Machine-learning estimates, not calculations

## hexagonal NbB<sub>2</sub>(10-11)/trigonal PtSe<sub>2</sub>(0001) interface
estimated r2SCAN+rVV10 results
work of separation: 0.72 J/m^2

## monoclinic TaSb<sub>2</sub>(10-1)/cubic MgS(100) interface
estimated r2SCAN+rVV10 results
remark: this method failed a lab check: work of separation
work of separation: 0.3 J/m^2

## α-MoGe<sub>2</sub>(101)/monoclinic TaS<sub>3</sub>(10-2) interface
estimated r2SCAN+rVV10 results
work of separation: 1.29 J/m^2

## cubic YH<sub>2</sub>(111)/β-Ba<sub>2</sub>TiO<sub>4</sub>(001) interface
estimated r2SCAN+rVV10 results
remark: this method failed a lab check: work of separation
work of separation: 0.68 J/m^2

## P63/mmc LiO(0001) on I-42d CuAlSe2(110)
estimated r2SCAN+rVV10 results
work of separation: 0.6 J/m^2

## Pmmn Ag3Sn(100) on Pm-3m LaZn(110)
estimated r2SCAN+rVV10 results
work of separation: 1.93 J/m^2

## tetragonal MoSi<sub>2</sub>(001)/rhombohedral RbNdSe<sub>2</sub>(10-14) interface
estimated r2SCAN+rVV10 results
remark: this method failed a lab check: work of separation
work of separation: 0.89 J/m^2

## tetragonal ZrSiS(001)/tetragonal MoO<sub>2</sub>(001) interface
estimated r2SCAN+rVV10 results
work of separation: 1.67 J/m^2

## hexagonal Co(10-11)/fcc Pd(100) interface
estimated r2SCAN+rVV10 results
work of separation: 3.78 J/m^2

## tetragonal Fe<sub>2</sub>B(001)/CsCl-type TbZn(110) interface
estimated r2SCAN+rVV10 results
work of separation: 3.5 J/m^2

## hexagonal ZnO(11-20)/hexagonal K<sub>3</sub>As(0001) interface
estimated r2SCAN+rVV10 results
work of separation: 0.9 J/m^2

## bcc Li(110)/hexagonal Hf(10-11) interface
estimated r2SCAN+rVV10 results
work of separation: 1.81 J/m^2

## Bi(0001) on a PbF<sub>2</sub>(110) substrate
estimated r2SCAN+rVV10 results
remark: this method failed a lab check: a work of adhesion's change between two substrates
work of separation: 0.24 J/m^2

## antifluorite Rh<sub>2</sub>P(111)/cubic Fe(100) interface
estimated r2SCAN+rVV10 results
work of separation: 3.18 J/m^2

## PuBr3-type DyCl<sub>3</sub>(010)/zinc-blende ZnTe(111)B interface
estimated r2SCAN+rVV10 results
work of separation: 0.2 J/m^2

## monoclinic Hf<sub>2</sub>Te(001)/cubic LaZn(110) interface
estimated r2SCAN+rVV10 results
work of separation: 1.38 J/m^2

## β-Mo<sub>2</sub>N(001)/chalcopyrite MgGeAs<sub>2</sub>(001) interface
estimated r2SCAN+rVV10 results
remark: this method failed a lab check: work of separation
work of separation: 2.37 J/m^2

## Pnma YScO3(100) on Pnma GdScO3(100)
estimated r2SCAN+rVV10 results
work of separation: 3.26 J/m^2

## tetragonal Cu<sub>2</sub>CdSiTe<sub>4</sub>(001)/cubic TbNiSb(100) interface
estimated r2SCAN+rVV10 results
work of separation: 1.34 J/m^2

## Pm-3m LuMg(110) on Pm-3m TmTl(110)
estimated r2SCAN+rVV10 results
work of separation: 2.24 J/m^2

## hexagonal Ru(0001)/tetragonal RbAlF<sub>4</sub>(100) interface
estimated r2SCAN+rVV10 results
remark: this method failed a lab check: work of separation
work of separation: 0.46 J/m^2

## orthorhombic TiSi(001)/tetragonal Sr<sub>3</sub>SiO<sub>5</sub>(101) interface
estimated r2SCAN+rVV10 results
remark: this method failed a lab check: work of separation
work of separation: 1.65 J/m^2

## trigonal Ni<sub>2</sub>In<sub>3</sub>(0001)/pyrite-type PdAs<sub>2</sub>(111) interface
estimated r2SCAN+rVV10 results
work of separation: 2.22 J/m^2

## cubic LuPd(110)/TiSi<sub>2</sub>(111) [Fddd] interface
estimated r2SCAN+rVV10 results
work of separation: 2.8 J/m^2

## trigonal Ti<sub>2</sub>O(10-10)/cubic ZrRu(110) interface
estimated r2SCAN+rVV10 results
work of separation: 4.2 J/m^2

## Fm-3m Pt(100) on Fd-3m Ge(111)
estimated r2SCAN+rVV10 results
remark: this method failed a lab check: work of separation
work of separation: 3.45 J/m^2

## R-3m Y2C(0001) on Pm-3m HoRh(111)
estimated r2SCAN+rVV10 results
work of separation: 2.61 J/m^2

## cubic LaCd(111)/tetragonal BaTiO<sub>3</sub>(100) interface
estimated r2SCAN+rVV10 results
remark: this method failed a lab check: work of separation
work of separation: 2.75 J/m^2

## Pmmn Cu3Al(100) on R-3m Bi3Se4(0001)
estimated r2SCAN+rVV10 results
work of separation: 0.83 J/m^2

## tetragonal MoO<sub>2</sub>(101)/fluorite CaF<sub>2</sub>(110) interface
estimated r2SCAN+rVV10 results
remark: this method failed a lab check: work of separation
work of separation: 1.28 J/m^2

## β′-NbRu(110)/rhombohedral Ti<sub>5</sub>Al<sub>2</sub>C<sub>3</sub>(0001) interface
estimated r2SCAN+rVV10 results
work of separation: 4.93 J/m^2

## Im-3m Cs(110) on P4/nmm SrHBr(001)
estimated r2SCAN+rVV10 results
remark: this method failed a lab check: work of separation
work of separation: 0.25 J/m^2